Estimates from a network trained on simulations for materials that may not exist (not simulated directly)

According to ML-r²SCAN+rVV10 with HSE06 band edges, a TiS₃(001)/Ca₂AsI(101̄4) heterostructure has a valence band offset ΔE_v (positive if lower in Ca₂AsI) of -0.61 eV.
According to ML-r²SCAN+rVV10 with HSE06 band edges, a NiSi₃P₄(102)/BaHBr(001) heterostructure has a valence band offset ΔE_v (positive if lower in BaHBr) of 1.01 eV.
According to ML-r²SCAN+rVV10 with HSE06 band edges, P-3m1 MgBr2(0001) on F-43m BeS(111)A, fit 4 has a valence band offset ΔE_v (positive if lower in BeS) of -2.09 eV.
According to ML-r²SCAN+rVV10 with HSE06 band edges, R-3m NaScO2(0001) on P-3m1 ZrS2(0001) has a valence band offset ΔE_v (positive if lower in ZrS₂) of 0.59 eV.
According to ML-r²SCAN+rVV10 with HSE06 band edges, a CdBr₂(0001) [4H polytype]/monoclinic Ga₂O₃(100) heterostructure has a valence band offset ΔE_v (positive if lower in Ga₂O₃) of 0.21 eV.
According to ML-r²SCAN+rVV10 with HSE06 band edges, a KCl(110)/LaOF(100) heterostructure, fit 2 has a valence band offset ΔE_v (positive if lower in LaOF) of -0.85 eV.
At the ML-r²SCAN+rVV10 with HSE06 band edges level, a SrTiO₃(100)/Ca₂ZnN₂(001) heterostructure shows a valence band offset ΔE_v (positive if lower in Ca₂ZnN₂) of -1.47 eV.
According to ML-r²SCAN+rVV10 with HSE06 band edges, F-43m BeSe(110) on R-3c NdAlO3(01-12) (remark: 4f levels left out) has a valence band offset ΔE_v (positive if lower in NdAlO₃) of 1.76 eV.
At the ML-r²SCAN+rVV10 with HSE06 band edges level, a SrZn₂As₂(101̄1)/ZnAl₂S₄(110) heterostructure, fit 2 shows a valence band offset ΔE_v (positive if lower in ZnAl₂S₄) of 2.80 eV.
According to ML-r²SCAN+rVV10 with HSE06 band edges, P42/mnm MgF2(100) on Pm-3m SrTiO3(100) has a valence band offset ΔE_v (positive if lower in SrTiO₃) of -3.29 eV.
According to ML-r²SCAN+rVV10 with HSE06 band edges, a BaO₂H₂(001)/As₂Te₃(001) heterostructure has a valence band offset ΔE_v (positive if lower in As₂Te₃) of -2.06 eV.
According to ML-r²SCAN+rVV10 with HSE06 band edges, a Bi₂Se₃(0001)/Ag₂O₃(110) heterostructure has a valence band offset ΔE_v (positive if lower in Ag₂O₃) of 1.04 eV.